{"formula": "Ag2PdTe4", "sg": "R-3m, #166", "xc": "ML-r2SCAN meta-GGA", "universal anisotropic index": 1.09}
{"formula": "BiRaZn", "sg": "P63/mmc, #194", "xc": "ML-r2SCAN meta-GGA", "universal anisotropic index": 0.34}
{"formula": "AuGeYb", "sg": "P63mc, #186", "xc": "ML-r2SCAN meta-GGA", "universal anisotropic index": 0.47}
{"formula": "Bi2Hf6In", "sg": "P-62m, #189", "xc": "ML-r2SCAN meta-GGA", "universal anisotropic index": 0.39}
{"formula": "AgMn2P", "sg": "Amm2, #38", "xc": "ML-r2SCAN meta-GGA", "universal anisotropic index": 0.69}
{"formula": "As2NaO7Sc", "sg": "C2, #5", "xc": "ML-r2SCAN meta-GGA", "universal anisotropic index": 0.94}
{"formula": "Ti5Sn", "sg": "P4/mmm", "xc": "ML-r2SCAN meta-GGA", "universal anisotropic index": 1.79}
{"formula": "Ag2CaY", "sg": "Amm2, #38", "xc": "ML-r2SCAN meta-GGA", "universal anisotropic index": 1.07}